# Output of a DFT surrogate for known or invented materials

amorphous SiO2/HfO2 with a mixed-oxide dipole layer (75% Dy, 25% Eu); ML-r2SCAN (remark: a learned potential made the glass; this method failed a lab check; the HfO2 is largely crystalline); threshold shift -0.406 V
amorphous SiO2/HfO2 with a mixed-oxide dipole layer (75% Ce, 25% Sc); ML-r2SCAN (remark: a learned potential made the glass; this method failed a lab check; the HfO2 is largely crystalline); threshold shift -0.438 V